glassy Zr0.75Si0.25Ox; ML-r2SCAN+rVV10 (remark: a learned potential made the glass); density ρ: 4.7 g/cc
glassy Se0.55Ge0.39Ga0.06; ML-r2SCAN+D3 (remark: a learned potential made the glass); estimated band gap (tail states excluded): 1.6 eV
Ti3CrN (#31); ML-r2SCAN; formation energy from the elements: -0.8 eV atom⁻¹
film of TiN(001) on Sn-terminated CaSnO3(010) (orthorhombic perovskite type); ML-r2SCAN+rVV10 with HSE06 band edges; Schottky barrier height for electrons: 0.5 eV